# A fitted model's guesses for known or invented materials (not calculations)

1. Na2ScAlCdS5 (P2/m): ML-r²SCAN shifted to the HSE06 gap Δn(λ → ∞) 0.13
2. TlMnAs3O9 (Pnma): ML-r²SCAN+U shifted to the HSE06 gap Δn(λ → ∞) 0.03
3. BiFeS3 (R-3): ML-r²SCAN shifted to the HSE06 gap Δn(λ → ∞) 0.23
4. MgGeSi2O6 (C2/c): ML-r²SCAN shifted to the HSE06 gap Δn(λ → ∞) 0.06
5. GeWO5 (I4/mmm): ML-r²SCAN shifted to the HSE06 gap Δn(λ → ∞) 0.14
6. BaSrPBr (R3m): ML-r²SCAN+rVV10 shifted to the HSE06 gap Δn(λ → ∞) 0.03
7. Sb2H27N4O18 (I-4m2): ML-r²SCAN+rVV10 shifted to the HSE06 gap Δn(λ → ∞) 0.03
8. Ga2S3 (P42nm): ML-r²SCAN+rVV10 shifted to the HSE06 gap Δn(λ → ∞) 0.024
9. Li3CaIn4Au3Se10 (P-1): ML-r²SCAN+rVV10 shifted to the HSE06 gap Δn(λ → ∞) 0.16
10. WGeO3 (C2/c): ML-r²SCAN+U shifted to the HSE06 gap Δn(λ → ∞) 0.26
11. InCr5S8 (C2/m): ML-r²SCAN shifted to the HSE06 gap+SOC Δn(λ → ∞) 0.15
12. Cr4Li3Sb2O12 (C2/c): ML-r²SCAN shifted to the HSE06 gap Δn(λ → ∞) 0.06